Machine-learning estimates, not calculations

Calculations on a tin (100) coating on pseudobrookite-type tantalum(V) nitride (110) with estimated r2SCAN+rVV10 (remark: this method failed its lab check) yield a work of separation of 0.91 J/m².

With estimated r2SCAN+rVV10, we obtain for R3m NiS(11-20) on Cmcm Nb2B3(010) a work of separation of 3.31 J/m².

With estimated r2SCAN+rVV10, we obtain for a tungsten (110) coating on lithiophosphate-type lithium phosphate (110) (remark: this method failed a lab check: a work of adhesion's change between two substrates) a work of separation of 0.6 J/m².

With estimated r2SCAN+rVV10, we obtain for a niobium-tin (100)/titanium trialuminide (112) stack a work of separation of 3.38 J/m².

Calculations on a zinc gallate (100)/CaNb2O4 (100) stack with estimated r2SCAN+rVV10 yield a work of separation of 2.15 J/m².

With estimated r2SCAN+rVV10, we obtain for a lanthanum oxytelluride (101)/germanium (111) stack a work of separation of 0.68 J/m².

Calculations on a lead (111)/Ti3InN (100) stack with estimated r2SCAN+rVV10 yield a work of separation of 1.91 J/m².

With estimated r2SCAN+rVV10, we obtain for a dititanium carbide (100)/titanium nickel tin (110) stack (remark: this method failed a lab check: work of separation) a work of separation of 3.53 J/m².

With estimated r2SCAN+rVV10, we obtain for a CaGeN2 (001)/germanium (110) stack a work of separation of 1.75 J/m².

With estimated r2SCAN+rVV10, we obtain for a LaMg2 (100)/hafnium disulfide (0001) stack (remark: this method failed a lab check: work of separation) a work of separation of 1.26 J/m².

Calculations on a bcc tungsten (111)/beryllium oxide (10-10) stack with estimated r2SCAN+rVV10 (remark: this method failed a lab check: work of separation) yield a work of separation of 1.2 J/m².

With estimated r2SCAN+rVV10, we obtain for a Lu2WO6 (001)/strontium titanate (100) stack a work of separation of 1.82 J/m².

Calculations on a TiRu (110)/strontium hydride (011) stack with estimated r2SCAN+rVV10 (remark: this method failed a lab check: work of separation) yield a work of separation of 1.91 J/m².

With estimated r2SCAN+rVV10, we obtain for a monoclinic molybdenum dioxide (10-1)/YPd3 (110) stack a work of separation of 1.84 J/m².

Calculations on a scandium tantalate (110)/gadolinium orthogallate (100) stack with estimated r2SCAN+rVV10 yield a work of separation of 2.14 J/m².

Calculations on a ruthenium dioxide (100)/NbIr3 (110) stack with estimated r2SCAN+rVV10 yield a work of separation of 3.5 J/m².